# ML estimates for known or invented materials

Calculations on fluorine substituting for selenium in AgRbSe₄ in P2₁2₁2₁ with ML-HSE06 hybrid DFT (remark: further charges may be stable) yield a transition level ε(+1/0) measured from the VBM of 0.50 eV.
With ML-DFT (PBEsol), we obtain for SrTiNiSbP in P-62m a predicted band gap Eg of 0.00 eV.
Calculations on the NiGa₂Se₄ homobilayer with ML-r2SCAN+rVV10 (remark: this method failed a lab check) yield an ideal work of separation of 0.272 J m⁻².
With ML-r2SCAN meta-GGA, we obtain for the (112) surface of Cu12Ag8SO3 in Pmm2 an E_vac − EF of 4.69 eV.
Calculations on Ra3Ga2AgO6F3 in I4/mmm with ML-r2SCAN meta-GGA yield a predicted band gap Eg of 0.29 eV.
Calculations on MgV4O10 in Pmm2 with ML-r2SCAN+U yield a bulk modulus of 66 GPa.
With ML-r2SCAN+rVV10, we obtain for CCaErLa in I4/mmm a plasma frequency of 2.52 eV.
With ML-r2SCAN+rVV10, we obtain for the (241) surface of Cu7Zn4Si in Cmm2 an E_vac − EF of 4.80 eV.
Calculations on cubic Ta(100) on a hexagonal SrAs(101̄0) substrate with ML-r2SCAN+rVV10 with HSE06 band edges (remark: this method failed a lab check) yield a Schottky barrier Φn of -0.08 eV.
Calculations on CuRb₂S₂ in Immm with ML-r2SCAN+rVV10 yield a valence-band hole effective mass of 2.02 mₑ.
With ML-r2SCAN meta-GGA, we obtain for amorphous Si38La24Al19B19 oxynitride with 16% N (remark: a learned potential made the glass) a static dielectric constant of 10.3.
With ML-r2SCAN meta-GGA, we obtain for Ta2Se in C2/m a predicted band gap Eg of 0.00 eV.
With ML-r2SCAN+rVV10 with HSE06 band edges, we obtain for hexagonal Pm(0001) on an orthorhombic BiNbO₄(010) substrate (remark: this method failed a lab check; 4f levels left out) a Schottky barrier Φn of 0.54 eV.
With ML-HSE06 hybrid DFT, we obtain for amorphous Sb58Ta42 oxynitride with 14% N (remark: a learned potential made the glass) a predicted Eg (with band tails) of 3.34 eV.
Calculations on glassy AlOxNy (N/(N+O) = 0.35) with an ML model of a learned potential yield a ρ of 3.00 g/cm3.
With ML-HSE06 hybrid DFT, we obtain for Br₂K in R3̄m an optical permittivity ε_opt of 3.10.
With ML-r2SCAN+rVV10 with HSE06 band edges, we obtain for orthorhombic SrHfO₃(010) on top of orthorhombic InGaN₂(100) [wurtzite (11-20)] a band offset VBM(SrHfO₃) − VBM(InGaN₂) of -1.77 eV.
With ML-HSE06 hybrid DFT, we obtain for AsSe₃Ti (101̄4) in R3̄ (from the bulk band edges) a VBM depth below vacuum of 5.36 eV.
With ML-r2SCAN+rVV10 with HSE06 band edges, we obtain for P4/nmm ZrSiSe(001) on P63/mmc SrAgP(10-10) (remark: this method failed a lab check) a Schottky barrier Φn of 1.10 eV.
With ML-r2SCAN+rVV10, we obtain for monolayer BiOCl on Ta(111) an unrelaxed work of adhesion of 0.93 J m⁻².
Calculations on TiZn in contact with a-Al₂O₃, interfacial oxygen 2 nm⁻² with ML-r2SCAN meta-GGA (remark: a learned potential made the glass) yield an unrelaxed W_sep of 2.51 J m⁻².
Calculations on Ga₂O₆TiZn in Cm with ML-r2SCAN meta-GGA yield a modulus of elasticity in shear of 60 GPa.
Calculations on NiPt4Te8 in P3m1 with ML-r2SCAN+rVV10 yield a predicted band gap Eg of 0.00 eV.
Calculations on MoO₄Y in P2/c with ML-r2SCAN meta-GGA (remark: without LO-TO splitting) yield an ω_max(Γ) of 802 cm⁻¹.